(Tb,Y)Ox-inserted amorphous SiO₂/HfO₂ (inserted cations: 75% Tb, 25% Y)
functional: ML-r2SCAN
remark: a learned potential made the glass; this method failed a lab check; the HfO2 is largely crystalline
ΔVt: -0.409 V

amorphous SiO2/HfO2 with an oxide layer of Ho
functional: ML-r2SCAN
remark: a learned potential made the glass; this method failed a lab check; the HfO2 is largely crystalline
ΔVt: -0.340 V

amorphous SiO2/HfO2 with an oxide layer of 75% Dy and 25% Po
functional: ML-r2SCAN
remark: a learned potential made the glass; this method failed a lab check; the HfO2 is largely crystalline
ΔVt: -0.684 V

amorphous SiO2/HfO2 with an oxide layer of 75% Nd and 25% Y
functional: ML-r2SCAN
remark: a learned potential made the glass; this method failed a lab check; the HfO2 is largely crystalline
ΔVt: -0.545 V